Surrogate-model predictions

Formula, Method, Remark, Result
rhombohedral CuInO2(01-12)/β-BeO2H2(001) stack, ML-predicted r²SCAN+rVV10, -, interface separation energy 0.8 J/m^2
F-43m GaN(110) on Pnma YScO3(100), ML-predicted r²SCAN+rVV10, -, interface separation energy 2 J/m^2
cubic AcH2(110)/SiO2(100) (I-42d) stack, ML-predicted r²SCAN+rVV10, this method failed a lab check: work of separation, interface separation energy 2.3 J/m^2
hexagonal Li3P(0001)/hexagonal WSe2(0001) stack, ML-predicted r²SCAN+rVV10, -, interface separation energy 0.4 J/m^2
P6/mmm ZrB2(10-11) on Pm-3m YAg(110), ML-predicted r²SCAN+rVV10, -, interface separation energy 2.7 J/m^2
R-3m PtCoO2(0001) on Pnma Ba3GeO(010), ML-predicted r²SCAN+rVV10, this method failed a lab check: work of separation, interface separation energy 2.4 J/m^2
cubic CsAu(110)/tetragonal SrS2(112) stack, ML-predicted r²SCAN+rVV10, -, interface separation energy 0.8 J/m^2
Pm-3m ScAl3(110) on P-4m2 AlInAs2(001) [zincblende (100)], ML-predicted r²SCAN+rVV10, this method failed a lab check: work of separation, interface separation energy 1.7 J/m^2
hexagonal Co(0001)/γ′-Cu3Al(001) stack, ML-predicted r²SCAN+rVV10, -, interface separation energy 3.8 J/m^2
Mo(110) on Mo-ended MoB2(0001) (rhombohedral MoB2 structure), ML-predicted r²SCAN+rVV10, "this method has passed no lab check, and failed one on pairs that react", work of interfacial separation per unit area 5.3 J/m^2
β-Ta2N(0001)/rutile IrO2(101) stack, ML-predicted r²SCAN+rVV10, -, interface separation energy 6.1 J/m^2
trigonal ZrTe2(0001)/fluorite ThO2(111) stack, ML-predicted r²SCAN+rVV10, this method failed a lab check: work of separation, interface separation energy 0.6 J/m^2
cubic YZn(111)/delafossite CuCrO2(11-20) stack, ML-predicted r²SCAN+rVV10, this method failed a lab check: work of separation, interface separation energy 3 J/m^2
Pt(111)/tugarinovite-structured MoO2(100) interface, ML-predicted r²SCAN+rVV10, "this method has passed no lab check, and failed one on pairs that react", work of interfacial separation per unit area 1.6 J/m^2
rhombohedral Ni3C(10-14)/hexagonal InGaO3(10-12) stack, ML-predicted r²SCAN+rVV10, this method failed a lab check: work of separation, interface separation energy 2 J/m^2
hexagonal Ta5N6(0001)/cubic K2O(111) stack, ML-predicted r²SCAN+rVV10, this method failed a lab check: work of separation, interface separation energy 1.5 J/m^2